Estimated by a model fitted to DFT

compound & functional & work of separation [J/m²] \\
\hline
hexagonal NbN(10$\bar{1}$0) covered by rhombohedral Ni$_{3}$Se$_{2}$(10$\bar{1}$1) & ML-predicted r2SCAN+rVV10 & 1.1 \\
MgCu2-type YPt$_{2}$(111) covered by monoclinic Nb$_{6}$C$_{5}$(11$\bar{1}$) & ML-predicted r2SCAN+rVV10 & 3.44 \\